Properties predicted by machine learning for materials that may not exist

According to ML-HSE, Np on Se's site in Rb2Np2PuSe6 [C2/m] (remark: further charges may be stable) has a transition level above valence band (0/-1) of 1.06 eV. According to ML-r²SCAN+rVV10 with HSE06 band edges, monoclinic ZrO2 (110) covered by bcc Mo (110) (remark: this method failed a lab check) has an electron barrier of 1.27 eV. At the ML-r²SCAN with HSE06's shift level, amorphous SiInOxNy (Si:In = 91:9, O:N = 95:5) (remark: a learned potential made the glass; this method failed a lab check) shows an estimated Tauc gap of 5.33 eV. At the ML-r²SCAN level, TaW4C4 (10-1) [Cm, no. 8] shows a surface energy of 2.40 J/m².